Estimates, from a fitted model

# ML-estimated electrical resistivity ρ [μΩ-cm]; ML-estimated θ_D [K]; ML-estimated formation enthalpy per atom [eV/atom]
Na₀.₁Li₀.₉CoAs: 108 320 -0.48
Zr₀.₀₁Sc₀.₉₉: 70 350 -0.14
LaAg₀.₇Au₀.₃Sb₂: 42.7 240 -0.80
Y₃Si₃Ni₂: 83 420 -0.88
YRh₂Ge: 50 330 -0.94
Ru0.78Pt0.22: 12.3 450 -0.01
P63/mmc MnSn: 131 290 -0.09
Tb₄PtSm: 175 170 -0.56